Rough figures, taken from calculations and perturbed at random

We ran approximate r2SCAN on K(i) carrying total charge +1 in GaAs (zinc-blende) and found that its migration barrier (in all three dimensions) is 1.77 eV.